Throughout this document, values are a machine-learned model's estimates of what the named functional would produce, not calculations or measurements. Some random noise has been added.

Surrogate DFT-HSE06 | a La–Sn defect pair (La_{Ge}–Sn_{Ge}) in α-germanium | E_bind (neutral pair from neutral constituents, isolated defects minus complex) | 1.0 eV
The table lists the surrogate r2SCAN+rVV10 work of separation for CuAu (101) on TaC (001) with S at a dose of 1.3e15 cm^-2 where the two meet (remark: this method has passed no lab check, and failed one on pairs that react) as about 1.3 J m⁻².
In surrogate DFT-r2SCAN, the bulk-to-interface segregation energy associated with a single Fe interstitial at the boundary between Si3Ge (001) and a film of amorphous HfO2 (remark: an idealized interface; a learned potential made the glass) is 0.2 eV.
Question: For substitutional Mg at the plane of contact between Nb2Se and Si (001) (remark: an idealized interface), what is the interfacial dopant segregation energy in surrogate DFT-r2SCAN? Answer: -3.2 eV.
